Predictions of a model fitted to DFT.

RaSnO2 [#14]
functional: ML-r2SCAN
effective mass of a hole (m*h): 0.93 m_0

KMn4(PO4)3 [Pnma]
functional: ML-r2SCAN+U
effective mass of a hole (m*h): 11.4 m_0

C10H11Br3O4 [P-1]
functional: ML-r2SCAN+rVV10
effective mass of a hole (m*h): 7.0 m_0

P3H5C3SeBr [#19]
functional: ML-r2SCAN+rVV10
effective mass of a hole (m*h): 4.7 m_0

Cd3CoTaO7 [#42]
functional: ML-r2SCAN+U
effective mass of a hole (m*h): 2.00 m_0

Na2Li2ZrO4 [C2/m]
functional: ML-r2SCAN
effective mass of a hole (m*h): 2.67 m_0

ordered Sr0.5Ca0.5CO3 [#11]
functional: ML-r2SCAN
effective mass of a hole (m*h): 2.91 m_0

CdSr2Be3Te6 [#5]
functional: ML-HSE06 with spin-orbit coupling where it matters, averaged at 300 K, over all directions
direction-averaged hole mass from HSE06: 0.48 m_0

Sr4Bi3O9 [#1]
functional: ML-r2SCAN+U
effective mass of a hole (m*h): 3.4 m_0

VPIClO10 [#148]
functional: ML-r2SCAN
effective mass of a hole (m*h): 7.2 m_0

Na2Li2CaMgNb4O14 [#2]
functional: ML-r2SCAN
effective mass of a hole (m*h): 6.6 m_0

Cs2CdPtI2Cl6 [#8]
functional: ML-r2SCAN+rVV10
effective mass of a hole (m*h): 1.88 m_0

MgBeSn2P4 [#160]
functional: ML-r2SCAN
effective mass of a hole (m*h): 0.56 m_0

TbBi2O4F [#123]
functional: ML-r2SCAN
effective mass of a hole (m*h): 1.13 m_0

Sn3IrSe3SO20 [#15]
functional: ML-r2SCAN+rVV10
effective mass of a hole (m*h): 12.0 m_0

NaGaBrCl3 [#1]
functional: ML-r2SCAN+rVV10
effective mass of a hole (m*h): 4.7 m_0